Values estimated by a neural network for materials that may not exist (not calculations):

ordered In0.8Ga0.2 [I4/m, No. 87]; ML-r²SCAN; maximum plasma frequency: 9.67 eV